Estimates, from a fitted model

As discussed, the ML-estimated C44 of Br5ErSSi is 5.5 GPa.